Approximate values from a learned model for real and hypothetical materials (not first-principles results)

amorphous As90Ta10 oxynitride with 14% N by ML-r2SCAN meta-GGA (remark: a learned potential made the glass) → estimated band gap including tail states 2.7 eV